Tl(0001)/1L SnSe junction
functional: ML-r2SCAN+rVV10
unrelaxed work of separation W_sep: 0.54 J m-2

OsCa15O16 (Cmcm)
functional: ML-r2SCAN+rVV10
ΔE_f: -3.07 eV per atom

(112) Cd2Ti6N surface (P4/mmm)
functional: ML-r2SCAN
vacuum work function: 4.30 eV

α-Pt2Si(101)/hexagonal BN(0001) stack
functional: ML-r2SCAN+rVV10
remark: this method failed a lab check
ideal work of separation: 0.45 J m-2

LaMn3Fe4O12 (Im-3), at 300 K
functional: ML-r2SCAN+U
phonon thermal conductivity of the isotopically pure crystal: 8.6 W m⁻¹ K⁻¹

amorphous 88SnO2·12SrO
functional: ML-r2SCAN
remark: a learned potential made the glass
static dielectric constant ε_0: 14.3

Fdd2 Sr3As4(010) on I4/mcm Mo5Ge3(101)
functional: ML-r2SCAN+rVV10
remark: this method failed a lab check
ideal work of separation: 1.84 J m-2

TiBa2O4 (I4/mmm)
functional: ML-r2SCAN
low-frequency dielectric constant: 55.3